Crystal; Space group; Case; Functional; Remark; Result
Ag15Zn2Al4Nd3; P1, #1; -; ML-r2SCAN meta-GGA; -; formation energy from the elements -0.2 eV/atom
Sr3Ni3Ga4; C2/m; -; ML-r2SCAN meta-GGA; -; Drude plasma frequency 3.1 eV
ML BiOCl supported on AuIn2(111); -; -; ML-r2SCAN+rVV10 with HSE06 band edges; this method failed a lab check; φBn -0.3 eV
film of ZrMo2 on 3C-SiC(001); -; -; ML-r2SCAN with HSE06 band edges; this method failed a lab check; φBn 0.4 eV
orthorhombic AlGaN2(100) [wurtzite (11-20)] grown on hexagonal InN(11-20); -; -; ML-r2SCAN+rVV10 with HSE06 band edges; -; valence band discontinuity ΔEv (positive if higher in AlGaN2) -0.7 eV
amorphous Zn0.57Al0.43O1.215; -; -; ML-r2SCAN+rVV10; a learned potential made the glass; volumetric mass density 4.3 g/cm³
ML Bi2Te3 supported on TaS2; -; -; ML-r2SCAN+rVV10; -; unrelaxed W_sep 0.3 J/m2
BaZrGa2O6; R-3c, #167; 300 K; ML-r2SCAN meta-GGA; -; lattice thermal conductivity without isotope scattering 2.5 W m-1 K-1
In5Ba; P6/mmm, #191; -; ML-r2SCAN meta-GGA; -; Drude plasma frequency 5.4 eV
AgIr2Mg3Y3; P-62m, #189; -; ML-r2SCAN meta-GGA; -; shear modulus of elasticity 32 GPa
Cu2Al2Y2SeS6; C2, #5; (101) surface; ML-RPBE; -; energy of hydrogen adsorption with the revised Perdew–Burke–Ernzerhof (RPBE) functional 0.0 eV
Ta5Ge4; Cmce, #64; -; ML-r2SCAN meta-GGA; -; estimated band-gap energy 0.0 eV
InZn2AgTe4; I-42m, #121; V_Ag; ML-DD-RSH-CAM; further charges may be stable; trap level Et − Ev (0/-) 0.0 eV
AuRa; Cmcm, #63; -; ML-r2SCAN meta-GGA; -; Drude plasma frequency 4.0 eV
Fd-3m ZnGa2O4(111) on P6322 BaAl2O4(10-10); -; -; ML-r2SCAN+rVV10 with HSE06 band edges; -; valence band discontinuity ΔEv (positive if higher in ZnGa2O4) 0.0 eV
LaScO3(100)–Sn(100) interface; -; -; ML-r2SCAN+rVV10; this method failed a lab check; work of separation W_sep 0.8 J/m2
HoHO; F-43m, #216; -; an ML model of a calculation of effective masses (r2SCAN on HSE06's structure, without spin-orbit coupling); -; average hole effective mass 1.4 mₑ
cubic Cu(100)/cubic PbS(100) interface; -; -; ML-r2SCAN+rVV10; this method failed a lab check; work of separation W_sep 1.3 J/m2
InRu2Gd2; Immm, #71; (001) surface; ML-RPBE; -; energy of hydrogen adsorption with the revised Perdew–Burke–Ernzerhof (RPBE) functional -0.4 eV
YVO4; I41/a; (001) surface; ML-RPBE; -; energy of hydrogen adsorption with the revised Perdew–Burke–Ernzerhof (RPBE) functional 0.1 eV
AuIr on amorphous HfSiO4; -; -; ML-r2SCAN meta-GGA; a learned potential made the glass; rigid work of separation 0.3 J/m2
film of Tl on c-BN(001); -; -; ML-r2SCAN meta-GGA; -; interfacial energy γ 5.1 J/m2
NaK2PO4; Pnma, #62; -; ML-r2SCAN+U; -; hole effective mass mp* 10 mₑ
amorphous Ti0.47Si0.38Ta0.15O2.075; -; -; ML-HSE06 hybrid DFT; a learned potential made the glass; estimated electronic gap counting tail states 4.4 eV
junction between NaNbO3 and AgTaO3 on a (001) NdScO3 substrate; -; -; an ML model of a dielectric-dependent hybrid with spin–orbit coupling; this method failed a lab check; valence band discontinuity ΔEv (positive if higher in NaNbO3) -0.4 eV
BiAl2(PO4)2(OH)2·8H2O; P-1, #2; -; ML-r2SCAN+U; -; CBM effective mass 7 mₑ
NiHoSi; Pmm2, #25; -; ML-r2SCAN meta-GGA; -; shear modulus of elasticity 61 GPa
amorphous Si0.2Ti0.8O2/ML WSe2; -; -; ML-r2SCAN with hybrid band edges; "a learned potential made the glass; this method failed a lab check"; conduction-band offset ΔEc (barrier for electrons) -0.1 eV
Rb4Cu2CSe3O12; C2/c; C on Cu's site, in the growth that favours it most; ML-r2SCAN with HSE06 band edges; further charges may be stable; midgap formation energy 3.3 eV
BaMn2Cr2F12; Pn-3m; (110) surface; ML-r2SCAN meta-GGA; -; E_vac − E_VBM 5.9 eV
film of Ni3Sb on diamond(001); -; -; ML-r2SCAN meta-GGA; -; interfacial energy γ 3.8 J/m2
VBiF5; Cmc21, #36; -; ML-r2SCAN+U; without LO-TO splitting; highest Γ-point phonon frequency 515 cm⁻¹